Q: What does ML-DFT-r2SCAN give for Zr3Mg on top of Al2O3 (remark: a learned potential made the glass)?
A: The unrelaxed work of separation is 2.35 J/m².

Task: estimate the ML-DFT-HSE06 result for amorphous Si57Y27Al11Ti5 oxynitride with 36% N (remark: a learned potential made the glass).
Answer: predicted gap with tail states 3.69 eV

Q: What does ML-DFT-HSE06 give for amorphous Ge30Se33Te37 (remark: a learned potential made the glass)?
A: The predicted gap without tail states is 1.58 eV.

Task: estimate the ML-DFT-r2SCAN result for the (01-15) surface of CuZnO2 (R-3m).
Answer: surface energy 0.96 J/m²

Q: What does ML-r²SCAN with HSE06 band edges give for the ScPd3/diamond (100) interface (remark: this method failed a lab check)?
A: The electron barrier is 4.30 eV.

Q: What does ML-r²SCAN+rVV10 give for Au2BiCaSb (P4/nmm)?
A: The formation energy is -0.44 eV per atom.

Q: What does ML-r²SCAN with HSE06 band edges give for As vacancy in ZnSiAsP (I212121) (in the growth that favours it most) (remark: further charges may be stable)?
A: The formation energy with Fermi level in mid gap is 2.43 eV.

Q: What does ML-r²SCAN+rVV10 give for I4_1/a BaMoO4 (001) with a Fm-3m LiCl (100) overlayer, fit 2 (remark: this method failed a lab check)?
A: The work of separation is 0.62 J/m².

Task: estimate the ML-r²SCAN+rVV10 with HSE06 band edges result for the Cmc2_1 Cs2Se3 (010)/C2/m Ga4GeO8 (001) heterojunction.
Answer: valence offset (film less substrate) 3.13 eV

Q: What does ML-DFT-r2SCAN give for ErS on AlN(10-10)?
A: The interface energy is 1.34 J/m².

Task: estimate the ML-DFT-r2SCAN result for Cu4Sc2Th3 (C2/m).
Answer: predicted band gap 0.00 eV

Q: What does ML-DFT-r2SCAN give for FeSi5Th3 (P6/mmm)?
A: The bulk modulus is 119 GPa.

Task: estimate the ML-HSE06 + SOC result for InxAl1−xSb (x = 0.125)/InxAl1−xP (x = 0.625), strained to InP (001) (remark: this method failed a lab check).
Answer: hole barrier from the first layer into the second 1.06 eV

Task: estimate the ML model of the study of a defect (r²SCAN, against HSE06's band edges) result for Mg at an interstitial site (Mg_i) in ordered In0.5GaAl0.5O3 (C2/c) (remark: further charges may be stable).
Answer: defect's formation energy in mid-gap, under the growth that favours it 0.91 eV

Q: What does ML-DFT-r2SCAN give for a neutral Mn vacancy defect (v_Mn) in Mn8N (I4/mmm) (Mn-rich chemical potentials)?
A: The formation energy is 1.19 eV.

Q: What does ML-r²SCAN+U give for AgCuPtSe4 (Imma)?
A: The plasma frequency is 1.73 eV.

Q: What does ML-DFT-r2SCAN give for Li3Mn3Te9AsS (Pm)?
A: The bulk modulus is 27.2 GPa.

Task: estimate the ML-DFT-HSE06 result for the (110) surface of Ho2Ge2O7 (Fd-3m) (from the bulk band edges) (remark: 4f levels left out).
Answer: ionization energy 7.15 eV

Task: estimate the ML-r²SCAN+rVV10 result for amorphous Ca–Ti–O (42.2 at.% Ca, 5.2 at.% Ti and 52.6 at.% O) (remark: a learned potential made the glass).
Answer: density 3.01 g/cm³

Q: What does ML-r²SCAN with HSE06's shift give for amorphous Sn–Zn–In–O (24.6 at.% Sn, 10.8 at.% Zn, 1.9 at.% In and 62.8 at.% O) (remark: a learned potential made the glass; this method failed a lab check)?
A: The predicted Tauc gap is 2.15 eV.

Task: estimate the ML-r²SCAN+rVV10 result for the BeMgS3Zn(010) surface (Cc).
Answer: ionization energy 6.61 eV

Task: estimate the ML-r²SCAN+rVV10 with HSE06 band edges result for the I-43d Bi4Si3O12 (100)/P6_3mc ZnO (10-10) heterojunction.
Answer: valence offset (film less substrate) -0.33 eV

Q: What does ML-r²SCAN with HSE06 band edges give for a N dopant on an O site (N_O) in O3SrZn2 (Immm) (remark: further charges may be stable)?
A: The transition level above valence band (+1/0) is 0.63 eV.

Q: What does ML-r²SCAN+D3 give for amorphous SbTeSe (atomic ratio Sb:Te:Se = 14:43:43) (remark: a learned potential made the glass)?
A: The formation energy is 0.02 eV/atom.